Estimated by a model fitted to DFT

[estimated DFT-HSE06] monoclinic HfO2, (F_i + Be_i) complex: binding energy (positive if they attract) (Be_i(0) + F_i(-1) → Be_i–F_i(-1)) = 0.34 eV
[ML-predicted DFT-HSE06] InP, (Na_In + Ga_In) complex: binding energy (positive if they attract) (Ga_In(0) + Na_In(-2) → Ga_In–Na_In(-2)) = 0.02 eV
[ML-estimated DFT-HSE06] zinc-blende SiGe, (v_Ge + As_Ge) complex, long-range-ordered alloy (remark: shallow levels aren't counted): transition level above valence band (0/-1) = 0.38 eV
[ML-DFT-HSE06] GaP (space group F-43m), Ta migration by the interstitial mechanism, zinc-blende, charge +5: migration barrier = 2.74 eV
[ML-estimated DFT-HSE06] AlAs, (Na_i + F_As) complex: binding energy (positive if they attract) (F_As(+1) + Na_i(+1) → F_As–Na_i(+2)) = 0.04 eV
[surrogate DFT-HSE06] tetragonal rutile SnO2, (K_i + H_i) complex: binding energy (positive if they attract) (Fermi level at the valence band's top) = -0.2 eV
[ML-estimated DFT-HSE06] AlN, (O_N + In_Al) complex: binding energy (positive if they attract) (Fermi level at the conduction band's bottom) = 1.22 eV
[ML-predicted DFT-HSE06] monoclinic HfZrO4 (space group Pc), (H_i + Ge_Zr) complex, long-range-ordered alloy: binding energy (positive if they attract) (Ge_Zr(0) + H_i(-1) → Ge_Zr–H_i(-1)) = 1.01 eV
[estimated DFT-HSE06] 2H-WSe2, (Hf_W + C_W) complex: binding energy (positive if they attract) (C_W(0) + Hf_W(-1) → C_W–Hf_W(-1)) = 0.76 eV
[ML-predicted DFT-HSE06] alpha-quartz SiO2 (space group P3221), C on O's site next to Zn on Si's site (remark: shallow levels aren't counted): transition level above valence band (+2/+1) = 2.67 eV
[surrogate DFT-HSE06] anatase (TiO2), (Y_Ti + Na_Ti) complex: binding energy (positive if they attract) (Na_Ti(-3) + Y_Ti(-1) → Na_Ti–Y_Ti(-4)) = -0.29 eV
[estimated DFT-HSE06] β-Ga2O3 (space group C2/m), vacancy of O next to interstitial Cu: binding energy (positive if they attract) (v_O(+2) + Cu_i(+1) → v_O–Cu_i(+3)) = -0.21 eV
[estimated DFT-HSE06] monoclinic InGaZnO4 (space group P2/m), (Y_Zn + Fe_Zn) complex, long-range-ordered alloy: binding energy (positive if they attract) (between neutral defects) = 0.17 eV
[ML-DFT-HSE06] wurtzite GaN (space group P63mc), Sr on Ga's site next to interstitial Ga (remark: shallow levels aren't counted): transition level above valence band (+2/0) = 2.92 eV
[surrogate DFT-HSE06] HfSiO4 (space group I41/amd), B on Si's site next to Mo on Hf's site: binding energy (positive if they attract) (Fermi level at the valence band's top) = -0.47 eV
[ML-predicted DFT-HSE06] GaSb, (S_Sb + F_Sb) complex: binding energy (positive if they attract) (between neutral defects) = 0.76 eV
[ML-estimated DFT-r2SCAN] Ge, C interstitial migration, charge state +2: migration barrier = 0.69 eV
[estimated DFT-HSE06] 2H-MoS2, (Cr_i + Si_Mo) complex: binding energy (positive if they attract) (Si_Mo(-2) + Cr_i(+1) → Si_Mo–Cr_i(-1)) = 1.58 eV
[ML-estimated DFT-HSE06] wurtzite ZnO (space group P63mc), As on Zn's site next to a vacancy of O: binding energy (positive if they attract) (As_Zn(+3) + v_O(+2) → As_Zn–v_O(+5)) = -2.43 eV
[ML-estimated DFT-HSE06] cubic CeO2, (P_O + Ca_Ce) complex: binding energy (positive if they attract) (Ca_Ce(-2) + P_O(-1) → Ca_Ce–P_O(-3)) = 0.05 eV
[estimated DFT-r2SCAN] ZnTe (space group F-43m), Cu migration by the interstitial mechanism, zinc-blende, charge 0: migration barrier = 0.28 eV
[surrogate DFT-HSE06] tetragonal SrTiO3 (space group I4/mcm), (Zn_Ti + Ta_Ti) complex: binding energy (positive if they attract) (Fermi level at mid-gap) = 0.05 eV
[ML-estimated DFT-HSE06] Si, (Ni_i + v_Si) complex (remark: shallow levels aren't counted): transition level above valence band (0/-1) = 0.57 eV
[surrogate DFT-HSE06] beta-Si3N4 (space group P63/m), B on Si's site next to C on Si's site (remark: shallow levels aren't counted): transition level above valence band (-2/-3) = 4.65 eV
[ML-estimated DFT-HSE06] hexagonal La2O3 (space group P-3m1), Zn on La's site next to interstitial F: binding energy (positive if they attract) (Zn_La(0) + F_i(0) → Zn_La–F_i(0)) = 0.86 eV
[estimated DFT-HSE06] monoclinic ZrO2 (space group P21/c), As on O's site next to Ga on Zr's site: binding energy (positive if they attract) (As_O(+3) + Ga_Zr(-1) → As_O–Ga_Zr(+2)) = 2.62 eV
[ML-predicted DFT-HSE06] bixbyite Sc2O3, (C_i + Ti_Sc) complex (remark: shallow levels aren't counted): transition level above valence band (+1/0) = 3.57 eV
[ML-estimated DFT-HSE06] corundum (Al2O3), (Cd_Al + C_Al) complex (remark: shallow levels aren't counted): transition level above valence band (-3/-4) = 6.46 eV
[estimated DFT-HSE06] diamond (C), (N_C + Bi_C) complex: binding energy (positive if they attract) (Bi_C(-1) + N_C(0) → Bi_C–N_C(-1)) = 2.61 eV
[ML-estimated DFT-HSE06] c-In2O3, (Ta_In + Na_In) complex: binding energy (positive if they attract) (Na_In(-2) + Ta_In(+2) → Na_In–Ta_In(0)) = 1.81 eV
[estimated DFT-HSE06] zinc-blende ZnS, (Sb_Zn + Na_Zn) complex (remark: shallow levels aren't counted): transition level above valence band (-1/-2) = 3.01 eV
[ML-DFT-HSE06] 3C-SiC (space group F-43m), N on Si's site next to Se on C's site: binding energy (positive if they attract) (N_Si(0) + Se_C(+2) + e⁻ → N_Si–Se_C(+1)) = 1.9 eV